Estimates, from a fitted model

For each compound: ML-estimated thermal conductivity [W/(m K)]; ML-estimated Debye temperature θ_D [K]; ML-estimated shear modulus [GPa]
CsPO<sub>3</sub> = 1.53 230 12.2
LiBr<sub>2</sub> (space group I4<sub>1</sub>/a, tetragonal) = 0.81 160 7.0
LuCuSb = 11.0 270 48.3
CaCe8SnGe2Ru2 = 0.74 190 23.9
Mg<sub>3</sub>Sb<sub>1.16</sub>Bi<sub>0.84</sub> (space group P-3m1, trigonal) = 1.31 200 15.0
Y<sub>0.3</sub>Yb<sub>0.7</sub>PO<sub>4</sub> = 4.77 500 65
AgCl0.2Br0.8 = 0.61 150 8.5
Gd<sub>2</sub>Yb<sub>2</sub>Er<sub>2</sub>C<sub>6</sub>O<sub>21</sub> = 3.11 410 48.8